Machine-learning estimates, not calculations

[surrogate r2SCAN+rVV10] LiPb (112̄0)/MoGe₂ (001): work of separation = 1.87 J m-2
[surrogate r2SCAN+rVV10] Mn₂Au (001)/SrMg₂Sb₂ (0001) (remark: this method failed a lab check: work of separation): work of separation = 1.58 J m-2
[surrogate r2SCAN+rVV10] InP (111)A/ZnSe (111)B: work of separation = 1.76 J m-2
[surrogate r2SCAN+rVV10] YB₄ (001)/Ti₉Se₂ (010): work of separation = 3.59 J m-2
[surrogate r2SCAN+rVV10] Ag (100)/CuAlS₂ (110) (remark: this method failed a lab check: work of separation): work of separation = 0.92 J m-2
[surrogate r2SCAN+rVV10] GaP (100)/BaSnF₆ (101̄0): work of separation = 0.39 J m-2
[surrogate r2SCAN+rVV10] MnPt (101)/CuAl₂ (211): work of separation = 3.31 J m-2
[surrogate r2SCAN+rVV10] Zr₂InN (0001)/Ti₃InN (111): work of separation = 4.06 J m-2
[surrogate r2SCAN+rVV10] Bi₂Ir₂O₇ (100)/Mo₃Ga (110): work of separation = 3.85 J m-2
[surrogate r2SCAN+rVV10] VB (010)/TiN (100): work of separation = 5.95 J m-2
[surrogate r2SCAN+rVV10] Fm-3m ZrN(100) on I4/mmm K2HgO2(001) (remark: this method failed a lab check: work of separation): work of separation = 1.29 J m-2
[surrogate r2SCAN+rVV10] SrPd₅ (0001)/Bi (0001): work of separation = 2.03 J m-2
[surrogate r2SCAN+rVV10] TmTl (110)/Sr₃P₂O₈ (011̄2) (remark: this method failed a lab check: work of separation): work of separation = 1.44 J m-2
[surrogate r2SCAN+rVV10] Pd₃Sn (110)/NaErS₂ (101̄4) (remark: this method failed a lab check: work of separation): work of separation = 1.39 J m-2
[surrogate r2SCAN+rVV10] TiSi₂ (010) [Cmcm]/TiGe₂ (111): work of separation = 2.64 J m-2
[surrogate r2SCAN+rVV10] Im-3m V(110) on P41212 TeO2(110) (remark: this method failed a lab check: work of separation): work of separation = 4.65 J m-2
[surrogate r2SCAN+rVV10] Pd₃Te₂ (110)/Sn (110): work of separation = 1.74 J m-2
[surrogate r2SCAN+rVV10] Cu₂GeTe₃ (010)/rhombohedral CuAlO₂ (011̄2) (remark: this method failed a lab check: work of separation): work of separation = 0.64 J m-2
[surrogate r2SCAN+rVV10] HfN (100)/MnPd (001): work of separation = 2.65 J m-2
[surrogate r2SCAN+rVV10] Fd-3m LiGa(110) on Pmn21 Cu2CdSiS4(010) (remark: this method failed a lab check: work of separation): work of separation = 0.93 J m-2
[surrogate r2SCAN+rVV10] Zr₉S₂ (001)/OsSi (100) (remark: this method failed a lab check: work of separation): work of separation = 4.67 J m-2
[surrogate r2SCAN+rVV10] HfH₂ (112)/cubic CuI (110) (remark: this method failed a lab check: work of separation): work of separation = 1.02 J m-2
[surrogate r2SCAN+rVV10] RuO₂ (100)/SmRh (100): work of separation = 4.54 J m-2
[surrogate r2SCAN+rVV10] TbMg (110)/TaB₂ (101̄1): work of separation = 2.71 J m-2
[surrogate r2SCAN+rVV10] Nb₂B₃ (010)/Ni₃P (110): work of separation = 3.9 J m-2
[surrogate r2SCAN+rVV10] Al (111)/ZrAl₃ (001): work of separation = 2.19 J m-2
[surrogate r2SCAN+rVV10] Ti₃InN (100)/Cu (111): work of separation = 2.88 J m-2
[surrogate r2SCAN+rVV10] I41/amd GdVO4(100) on Pmn21 Cu2HgSiSe4(110): work of separation = 0.34 J m-2
[surrogate r2SCAN+rVV10] Mo₅Si₃ (110)/FeSe₂ (010) (remark: this method failed a lab check: work of separation): work of separation = 2.31 J m-2
[surrogate r2SCAN+rVV10] SrMg₂N₂ (0001)/BiOF (001): work of separation = 0.75 J m-2
[surrogate r2SCAN+rVV10] Fd-3m Ag2MoO4(111) on P-3m1 MgAl2C2(0001): work of separation = 1.31 J m-2
[surrogate r2SCAN+rVV10] hexagonal YSi₂ (101̄0)/As₂Te₃ (100) (remark: this method failed a lab check: work of separation): work of separation = 0.41 J m-2